Rough figures, taken from calculations and perturbed at random

Within approximate HSE06, Si replacing a Hf atom next to substitutional Y on the Hf sublattice in HfO2 (Pca21) is found to have a 0/-1 ionization level above the VBM of 0.96 eV.

The Ga_Hf substitutional defect immediately neighbouring Ta at a site normally held by Hf in HfZrO4 (Pc) (an ordered alloy) was studied in approximate HSE06, where its ε(0/-1) referenced to the valence band edge equals 4.91 eV.